Estimated by a model fitted to DFT

Crystal & Symmetry & System & Theory & Remark & (0/-) thermodynamic transition level above the valence band edge [eV] \\
\hline
zinc-blende indium(III) phosphide & F$\bar{4}$3m & pair made of carbon incorporated on the phosphorus sublattice and yttrium incorporated on the indium sublattice (C$_{\mathrm{P}}$–Y$_{\mathrm{In}}$) & estimated hybrid DFT (HSE06) & shallow levels aren't counted & 0.06 \\